Surrogate-model predictions

Q: What does ML-r2SCAN+rVV10 give for tantalum nitride (10-10) (P-6m2) on vanadium aluminum carbide (0001)?
A: The work of separation is 4.7 J/m².

Task: estimate the ML-r2SCAN+rVV10 result for yttrium chromite (001) on tungsten disulfide (0001).
Answer: work of separation 0.5 J/m²

Task: estimate the ML-r2SCAN+rVV10 result for silver(110) on HoRh(111).
Answer: work of separation 2.6 J/m²

Task: estimate the ML-r2SCAN+rVV10 result for P2/c InTaO4(110) on Fddd Sc2S3(001).
Answer: work of separation 0.9 J/m²

Task: estimate the ML-r2SCAN+rVV10 result for Al-terminated Ti<sub>2</sub>AlC(0001) covered by iridium(001) (remark: this method has passed no lab check, and failed one on pairs that react).
Answer: work of separation 5.8 J/m²

Task: estimate the ML-r2SCAN+rVV10 result for InGaAs<sub>2</sub>(001) [zincblende (100)] on LiRhO<sub>2</sub>(10-14).
Answer: work of separation 1.4 J/m²

Task: estimate the ML-r2SCAN+rVV10 result for monoclinic alumina(100) on thorium dioxide (110).
Answer: work of separation 1.2 J/m²

Q: What does ML-r2SCAN+rVV10 give for neodymium(0001) on YPt<sub>2</sub>(110)?
A: The work of separation is 3.1 J/m².